Every entry in this file is a machine-learned estimate of what the listed functional would return, not a calculated or measured result. Some random noise has been added.

Note on Br on Ge's site next to interstitial Na in diamond-cubic Ge (Fd-3m): binding energy (isolated defects minus complex) for neutral pair from neutral constituents with ML-HSE06 is 1.4 eV.
For In (101) on VC (110) (rock salt structure) with Mg at 8.3 atoms per nm² trapped beneath the film (remark: not checked against measurements), the ML-r2SCAN work of adhesion (energy per area to part the interface into relaxed surfaces, leaving the impurity where the energy is lower) is 1.3 J m-2.
For the association energy (neutral defects, positive = bound) of Al on Si's site next to interstitial vanadium in diamond cubic Si (Fd-3m), ML-HSE06 yields 2.07 eV.
For a single Sc interstitial placed at the Mo3Ge-on-Ge (100) interface (remark: an idealized interface), the interface segregation energy at the ML-r2SCAN level of theory is -2.9 eV.
The entry for CoAl (110) on Al-terminated AlB2 (0001) (aluminium diboride structure) with 3.5 atoms/nm² of N where the two meet (remark: this method has passed no lab check, and failed one on pairs that react) records the ML-r²SCAN+rVV10 separation energy per unit area (after relaxation, impurity kept on the side that minimizes the energy) as about 2.72 J m-2.
Within ML-HSE06, the pair binding energy (positive = bound) for neutral pair from neutral constituents for As on Sc's site next to Cd on Sc's site in cubic Sc2O3 (Ia-3) comes to 4.31 eV.
With ML-HSE06, the total neutral-cluster binding energy for a vacant site bordered by one Al and two Mg in substitutional positions in Si is 4.8 eV.
When the Cr-As pair (Cr_i–As_S) in tungstenite (WS2) (P63/mmc) is treated with ML-HSE06, the E_bind (neutral defects, positive = bound) is 1.68 eV.
Entry for a single P atom replacing Ge where HfGe2 meets Ge (100) (remark: an idealized interface): ML-r2SCAN dopant segregation energy (positive if the dopant prefers the semiconductor interior to every interface site) = -2.4 eV.
Method: ML-HSE06; property: neutral-interstitial binding energy; structure: the Na_i defect trapped by a vacancy decorated with three As on adjacent substitutional sites in diamond cubic Si (Fd-3m); value: 2.75 eV.
For the Eb (positive means attraction) for neutral defects for the nitrogen-yttrium pair (Nᵢ–Y_{Ga}) in InGaZnO₄ (P2/m, long-range-ordered alloy), the ML-HSE06 value is about -0.09 eV.
[ML-HSE06] The binding energy of the complex for neutral defects (energy released on pairing) for the Na_Si–Hf_i complex in Si-I is 2.8 eV.
The short answer is that the ML-HSE06 binding energy E_b (energy released on pairing) for neutral defects for the tantalum–zirconium complex (Ta_i–Zr_i) in zinc-blende gallium arsenide is 1.21 eV.
The table lists the ML-r2SCAN interface segregation energy for interstitial Pd at the interface between Hf5Si3 and SiGe (110) (remark: an idealized interface) as -1.63 eV.
For a system consisting of a P-on-Se substitution next to a S-on-Se substitution in 2H-tungsten diselenide (P6_3/mmc), the ML-HSE06 complex binding energy for neutral pair from neutral constituents (energy cost of separating the pair) is 0.4 eV.
The ML-HSE06 pair stabilization energy (energy saved by combining two neutral defects into a neutral complex) for one Cl atom in place of a host S atom adjacent to substitutional Co on the W site in single-layer WS2 is about 2.8 eV.
